Wherever a method is named below, the value is a machine-learned estimate of what it would give, not a calculation or measurement. Some random noise has been added.

For an extra F atom between lattice sites added to a single Ga3V defect in germanium (remark: all defects neutral), surrogate HSE06 gives the interstitial trapping energy as 3.0 eV.
Surrogate HSE06 | Ta at an interstitial site as a nearest neighbour of one H atom in an interstitial position in germanium | neutral complex binding energy | 1.9 eV
If surrogate HSE06 is used for silicon with Br on a host lattice site sitting right next to one Au atom in place of a host Si atom, the resulting neutral complex binding energy is 2.2 eV.
With exchange and correlation described by surrogate HSE06, the neutral-pair binding energy for a single Se atom replacing Ge next to the C-on-Ge substitution in Ge (Fd-3m) is 0.6 eV.
In the case of the first-neighbour pair formed by a single vanadium atom replacing Ge and Pd on a host lattice site in germanium, the binding energy (separated minus paired, all defects neutral) from surrogate HSE06 is 1.6 eV.
If you need the total binding energy (energy released on assembling the neutral cluster from isolated neutral defects) for the dopant-decorated vacancy Be2Sb2V in Ge (Fd-3m), surrogate HSE06 gives about 4.8 eV.
Estimated full dissociation energy (cost of separating the cluster into a vacancy and individual dopants, all neutral) for the Mg3AlV complex in silicon (surrogate HSE06): 6.0 eV.
Surrogate HSE06 binding energy (neutral pair relative to its separate neutral parts, positive if bound) for a single Ru atom replacing Si paired with interstitial S at nearest-neighbour distance in Si: about 1.7 eV.
